Machine-learning estimates, not calculations

1. 2H-AlN, Na at a site normally held by Al adjacent to Li substituting for Al: ML-HSE06 (remark: shallow levels aren't counted) transition level below conduction band (0/-1) 4.02 eV